Output of a DFT surrogate for real and hypothetical materials.

Task: estimate the ML-r2SCAN+U result for a (001) slab of RaV2O4 [P21/c, monoclinic] (from the bulk band edges).
Answer: electron affinity 1.63 eV

Q: What does ML-HSE give for a (001) slab of Sn7N12Li2O11S [P-1, triclinic] (from the bulk band edges)?
A: The electron affinity is 3.19 eV.

Q: What does ML-HSE give for a (110) slab of LiWPO6 [Pbcn, orthorhombic] (from the bulk band edges)?
A: The electron affinity is 5.18 eV.

Q: What does ML-r2SCAN+rVV10 give for a (110) slab of Ba8AuBi5 [I-4, tetragonal] (from the bulk band edges)?
A: The electron affinity is 2.40 eV.

Task: estimate the ML-HSE result for a (100) slab of dipotassium tetrafluorozincate (K2ZnF4) [Pnma, orthorhombic] (from the bulk band edges).
Answer: electron affinity 0.60 eV

Q: What does ML-r²SCAN give for the (100) surface of Li3SbS4 [Pmn21] (from the bulk band edges)?
A: The electron affinity is 3.80 eV.

Task: estimate the ML-HSE result for a (100) slab of scandium(III) oxide (Sc2O3) [C2/m, monoclinic] (from the bulk band edges).
Answer: electron affinity 2.47 eV

Q: What does ML-r²SCAN give for a (102) slab of Cu2GaScS4 [I-4, tetragonal] (from the bulk band edges)?
A: The electron affinity is 3.86 eV.

Q: What does ML-HSE give for the (210) surface of SrNb2O(PO4)2 [Pnma] (from the bulk band edges)?
A: The electron affinity is 3.56 eV.

Task: estimate the ML-r²SCAN result for the (11-20) surface of Er3AuSiS7 [P63] (from the bulk band edges) (remark: 4f levels left out).
Answer: electron affinity 3.01 eV

Q: What does ML-r2SCAN+rVV10 give for a (001) slab of Ca2SnTe2Se2 [P21, monoclinic] (from the bulk band edges)?
A: The electron affinity is 4.07 eV.

Q: What does ML-r2SCAN+U give for the (110) surface of RbCaSi2(HPS4)2(PS4) [C2/c] (from the bulk band edges)?
A: The electron affinity is 3.19 eV.

Task: estimate the ML-r2SCAN+U result for the (001) surface of NaLaNiMoO6 [P21/m] (from the bulk band edges).
Answer: electron affinity 2.63 eV

Task: estimate the ML-r²SCAN result for a (111) slab of BaCaNb4O12 [P4/mmm, tetragonal] (from the bulk band edges).
Answer: electron affinity 4.74 eV

Q: What does ML-HSE give for a (010) slab of Cs2UTeO7 [Ama2, orthorhombic] (from the bulk band edges)?
A: The electron affinity is 1.87 eV.

Q: What does ML-HSE give for the (10-1) surface of CuTe(PO4)2 [P21/m] (from the bulk band edges)?
A: The electron affinity is 4.86 eV.

Task: estimate the ML-HSE result for a (01-12) slab of apatite-type Ba10(PO4)6S (from the bulk band edges).
Answer: electron affinity 0.01 eV

Task: estimate the ML-HSE result for a (110) slab of ordered BeSe0.75S0.25 [Pmn21, orthorhombic] (from the bulk band edges).
Answer: electron affinity 2.66 eV

Task: estimate the ML-r²SCAN result for a (10-11) slab of RbK2Ag3P2 [R-3m, rhombohedral] (from the bulk band edges).
Answer: electron affinity 1.51 eV

Q: What does ML-HSE give for a (210) slab of Mg6ZrO8 [Fm-3m, cubic] (from the bulk band edges)?
A: The electron affinity is 0.30 eV.

Task: estimate the ML-HSE result for the (010) surface of Sc2Ge2O7 [C2/m] (from the bulk band edges).
Answer: electron affinity 1.84 eV

Q: What does ML-r2SCAN+rVV10 give for a (100) slab of LiSrP [Fdd2, orthorhombic] (from the bulk band edges)?
A: The electron affinity is 1.50 eV.

Q: What does ML-r2SCAN+U give for a (10-1) slab of ZnCuB4F16 [C2/c, monoclinic] (from the bulk band edges)?
A: The electron affinity is 6.66 eV.

Q: What does ML-HSE give for a (100) slab of SrGaON [Pca21, orthorhombic] (from the bulk band edges)?
A: The electron affinity is 1.37 eV.

Task: estimate the ML-HSE result for a (021) slab of sodium ethanedioate (Na2C2O4) [Pbam, orthorhombic] (from the bulk band edges).
Answer: electron affinity 2.19 eV

Task: estimate the ML-HSE result for a (100) slab of Ba2NdAsO6 [Fm-3m, cubic] (from the bulk band edges) (remark: 4f levels left out).
Answer: electron affinity -0.07 eV

Q: What does ML-r²SCAN give for the (110) surface of Na2LiSr2F7 [P-421m] (from the bulk band edges)?
A: The electron affinity is 0.25 eV.

Q: What does ML-HSE give for a (130) slab of CaFe3O5 [Cmcm, orthorhombic] (from the bulk band edges)?
A: The electron affinity is 2.13 eV.

Task: estimate the ML-r²SCAN result for a (100) slab of wurtzite-derived Zn2PN3 (from the bulk band edges).
Answer: electron affinity 2.22 eV

Task: estimate the ML-r2SCAN+rVV10 result for a (110) slab of Cs6Zn10Sn3Te8Se11 [Pnma, orthorhombic] (from the bulk band edges).
Answer: electron affinity 3.35 eV

Task: estimate the ML-r2SCAN+rVV10 result for a (101) slab of Rb2MoSe4 [Pnma, orthorhombic] (from the bulk band edges).
Answer: electron affinity 3.96 eV

Task: estimate the ML-HSE result for a (001) slab of Na6NbVO8 [P1, triclinic] (from the bulk band edges).
Answer: electron affinity 0.74 eV